The numbers that follow are not calculations or measurements: all are machine-learned estimates of what the specified method would give. Some random noise has been added.

Evaluating the relaxed separation energy per unit area for the Pt(001)/KCl(110) (rock salt structure) interface with N at an areal density of 3.6 nm^-2 (remark: this method failed a lab check: a work of adhesion's change between two substrates) with ML-estimated r2SCAN+rVV10 gives about 0.5 J/m².
With ML-estimated r2SCAN, the work of separation (relaxed, with the impurity staying on whichever surface gives the lower energy) for In(101) on wurtzite-type ZnO(10-10) with O at an areal density of 11.1 nm^-2 between them (remark: not checked against measurements) is 1.19 J/m2.
ML-estimated r2SCAN relaxed interfacial work of separation for an overlayer of In(101) on N-ended tungsten carbide-type TaN(0001) with 10.5 atoms of Al per square nanometre at the buried interface (remark: not checked against measurements): 1.5 J/m2.
If you need the relaxed separation energy per unit area for Au(001) deposited over F at 11.1 atoms per nm² on CoSi(110) (FeSi structure) (remark: this method has passed no lab check, and failed one on pairs that react), ML-estimated r2SCAN+rVV10 gives 0.3 J/m².
The value we adopt for the ML-estimated r2SCAN+rVV10 relaxed interfacial work of separation of In(101) deposited over Zr impurities at 6.6e14 cm⁻² on TiO2-ended cubic perovskite-type SrTiO3(001) (remark: this method failed a lab check: a work of adhesion's change between two substrates) is 2.7 J/m².
This section concerns CoSi(110) (FeSi structure) coated with CuZn(110), with 9.2e14 O atoms per square centimetre at the boundary (remark: not checked against measurements), whose relaxed adhesion energy (work per area to split the interface, minimized over which surface keeps the impurity) in ML-estimated r2SCAN is 1.3 J/m2.
[ML-estimated r2SCAN+rVV10] The relaxed work of separation (cost per unit area of detaching the film, with the impurity on the more favourable face) for the Cd(0001)/HfC(001) (rock salt structure) junction incorporating 12.1 O atoms per square nanometre (remark: this method has passed no lab check, and failed one on pairs that react) is about 1.83 J/m².
Our ML-estimated r2SCAN estimate of the relaxed separation work (lower of the values for leaving the impurity on the film or on the substrate) for the interface between Pt(111) and GeO2(110) (rutile structure) containing 4.2e14 atoms/cm² of F (remark: not checked against measurements) is 0.64 J/m2.
With exchange and correlation described by ML-estimated r2SCAN+rVV10, the relaxed work of separation for Au(001) on W2B(101) (CuAl2 structure) with 1.0e15 O atoms per square centimetre where the two meet (remark: this method has passed no lab check, and failed one on pairs that react) is 0.5 J/m2.
Checked the ML-estimated r2SCAN+rVV10 interfacial work of separation for Pd(001) bonded to Sr-ended SrSnO3(010) (orthorhombic perovskite structure) with 3.1 atoms/nm² of O in between (remark: this method failed a lab check: a work of adhesion's change between two substrates) and got 1.0 J/m².
The ML-estimated r2SCAN+rVV10 impurity-modified work of separation for TiN(001) deposited over 1.3e15 atoms/cm² of F on rock salt-type TaN(001) (remark: this method has passed no lab check, and failed one on pairs that react) is 1.2 J/m2.
Entry for Au(111) in contact with TaSi2(11-21) (C40 structure) across an interface containing O at a coverage of 1 ML (remark: this method has passed no lab check, and failed one on pairs that react): ML-estimated r2SCAN+rVV10 separation energy per unit area (after relaxation, impurity kept on the side that minimizes the energy) = 0.98 J/m2.
In the case of the interface between Sr(001) and Zr-ended ZrB2(0001) (aluminium diboride structure) containing O at a dose of 1.2e15 cm^-2 (remark: this method has passed no lab check, and failed one on pairs that react), the relaxed work of separation (impurity left on the energetically preferred surface) from ML-estimated r2SCAN+rVV10 is 2.5 J/m².
With exchange and correlation described by ML-estimated r2SCAN, the interfacial work of separation (both surfaces relaxed, impurity retained by the one that binds it more strongly) for a layer of Ta(110) on a substrate of BaO-ended cubic perovskite-type BaTiO3(001) with 6.3 atoms of F per square nanometre sandwiched between them (remark: not checked against measurements) is 0.86 J/m².
